# A fitted model's guesses for real and hypothetical materials (not calculations)

## Hf-Nb-Ru compound HfNbRu2 (Fm-3m, #225), (110) facet
an ML model of the study of adsorption in HSE06+D4 (starting from r2SCAN+rVV10's structures) results
adsorption energy of O by HSE06+D4: -2.18 eV

## amorphous Si0.8La0.2O1.9 deposited on GaN
ML-r2SCAN with hybrid band edges results
remark: a learned potential made the glass; this method failed a lab check
electron barrier: 3.59 eV